Neural-network predictions for real and hypothetical materials (not calculations)

formula & method & remark & Young's modulus E [GPa] \\
\hline
amorphous La76Sb16Sn5Ti3 oxide & ML-r²SCAN+rVV10 & a learned potential made the glass & 81 \\
amorphous tungsten-boron (48 at.% W and 52 at.% B) & ML-r2SCAN & a learned potential made the glass; the modulus is about 15% above a fully relaxed glass's & 305 \\
amorphous silicon-arsenic-antimony-tellurium (11 at.% Si, 34 at.% As, 27 at.% Sb and 28 at.% Te) & ML-r²SCAN+rVV10 & a learned potential made the glass & 25.7 \\
amorphous Hf$_{27.5}$Zr$_{4.3}$Al$_{4.3}$O$_{51.1}$N$_{12.8}$ & ML-r²SCAN+rVV10 & a learned potential made the glass & 158 \\
amorphous Hf$_{31.1}$Sr$_{4.3}$Si$_{3.5}$O$_{36.7}$N$_{24.5}$ & ML-r²SCAN+rVV10 & a learned potential made the glass & 139 \\
amorphous Si39Ba32Ge29 oxide & ML-r²SCAN+rVV10 & a learned potential made the glass & 53 \\
amorphous Zr-Al-Ge-O (cation ratio Zr:Al:Ge = 72:18:10) & ML-r²SCAN+rVV10 & a learned potential made the glass & 136 \\
amorphous Si$_{25.8}$Ba$_{14.5}$O$_{47.2}$N$_{12.5}$ & ML-r²SCAN+rVV10 & a learned potential made the glass & 67 \\
amorphous Ge29Sb16Te48Se7 & ML-r²SCAN+rVV10 & a learned potential made the glass & 24.1 \\
amorphous As25Ge41S19Se15 & ML-r²SCAN+rVV10 & a learned potential made the glass & 36.4 \\
amorphous Sn57W25Zn18 oxide & ML-r²SCAN+rVV10 & a learned potential made the glass & 94 \\
amorphous Ge19Se40As41 & ML-r²SCAN+rVV10 & a learned potential made the glass & 20.4 \\
amorphous iron-hydrogen (94 at.% Fe and 6 at.% H, ρ = 2.359 g/cm³) & ML-r²SCAN+rVV10 & a learned potential made the glass & 180 \\
amorphous Al$_{42.3}$Sr$_{5.8}$O$_{17.1}$N$_{34.8}$ & ML-r²SCAN+rVV10 & a learned potential made the glass & 176 \\
amorphous Zr/Si-doped Lu$_{2}$O$_{3}$ (9 cation % Zr and 8 cation % Si) & ML-r²SCAN+rVV10 & a learned potential made the glass & 120 \\
amorphous cobalt-boron-phosphorus (70 at.% Co, 23 at.% B and 7 at.% P) & ML-r2SCAN & a learned potential made the glass; the modulus is about 15% above a fully relaxed glass's & 189 \\
amorphous nickel-lanthanum-silicon (63 at.% Ni, 19 at.% La and 18 at.% Si) & ML-r2SCAN & a learned potential made the glass; the modulus is about 15% above a fully relaxed glass's & 80 \\
amorphous B/Y-doped SiO$_{2}$ (14 cation % B and 10 cation % Y) & ML-r²SCAN+rVV10 & a learned potential made the glass & 60 \\
amorphous C39H34Si27 at 1.772 g/cm³ & ML-r²SCAN+rVV10 & a learned potential made the glass & 93 \\
amorphous Al$_{41.4}$La$_{4.1}$O$_{27.3}$N$_{27.3}$ & ML-r²SCAN+rVV10 & a learned potential made the glass & 177 \\
amorphous magnesium-hafnium-boron (79 at.% Mg, 10 at.% Hf and 11 at.% B) & ML-r2SCAN & a learned potential made the glass; the modulus is about 15% above a fully relaxed glass's & 45.8 \\
amorphous aluminum-antimony-tellurium (27 at.% Al, 44 at.% Sb and 29 at.% Te) & ML-r²SCAN+rVV10 & a learned potential made the glass & 36.2 \\
amorphous La-Nb-Ta-O (cation ratio La:Nb:Ta = 56:25:19) & ML-r²SCAN+rVV10 & a learned potential made the glass & 81 \\
amorphous W/Ga-doped B$_{2}$O$_{3}$ (12 cation % W and 9 cation % Ga) & ML-r²SCAN+rVV10 & a learned potential made the glass & 33.9 \\
amorphous Zr/B-doped Sc$_{2}$O$_{3}$ (15 cation % Zr and 7 cation % B) & ML-r²SCAN+rVV10 & a learned potential made the glass & 136 \\
amorphous Te29Mg29Al23Zn19 oxide & ML-r²SCAN+rVV10 & a learned potential made the glass & 85 \\
amorphous indium-antimony-tellurium-selenium (31 at.% In, 39 at.% Sb, 10 at.% Te and 20 at.% Se) & ML-r²SCAN+rVV10 & a learned potential made the glass & 33.8 \\
amorphous Sn70Ga18Zn12 oxide & ML-r²SCAN+rVV10 & a learned potential made the glass & 127 \\
amorphous Hf-Si-Al-O (cation ratio Hf:Si:Al = 68:19:13) & ML-r²SCAN+rVV10 & a learned potential made the glass & 131 \\
amorphous Si-Al-Y-O (cation ratio Si:Al:Y = 40:37:23) & ML-r²SCAN+rVV10 & a learned potential made the glass & 98 \\
amorphous germanium-tellurium-sulfur (24 at.% Ge, 33 at.% Te and 43 at.% S) & ML-r²SCAN+rVV10 & a learned potential made the glass & 17.0 \\
amorphous Al55Cu45 oxide & ML-r²SCAN+rVV10 & a learned potential made the glass & 118 \\